Estimates, from a fitted model

For each compound: ML-estimated highest zone-centre phonon frequency [cm⁻¹]; ML-estimated volume per atom [Å³]
Tb2FeBO6 | 1033, 11.0
HoReNi2O6 | 719, 10.9
CaCd(CO3)2 | 1408, 11.7
La2Ti3Si3O16Pb | 1048, 12.4
MoSe1.96O0.04 | 392, 20
Hg0.88Cd0.12Te | 153, 34
KDy2As2I6Cl7 | 308, 35
Al(BrO3)3 | 915, 14.5
C6N11Y3 | 2300, 14.2
Rb3AlH6 | 1484, 18.3
Ga2WSBr6Cl4 | 524, 30
wurtz-stannite Ag2CdGeSe4 | 277, 26
Sc2O0.3S0.7 | 415, 18.1
MnSbPbO6 (P312, #149) | 684, 13.0
Tl1.57Si0.43Te4Pb | 336, 34
In5C3N | 848, 16.3
Rb2SnS3 | 374, 32
ZnSi2Cu2O7 | 1032, 11.3
BaMg4Zn3 | 271, 23
NaLiFeAs0.06P0.94O4F | 1163, 11.0
CaH2CIO3 (C2/m) | 3292, 14.0
CsAuIr2 | 221, 25
Rb2SnF6 | 563, 16.9
LiNiH3 | 1456, 6.9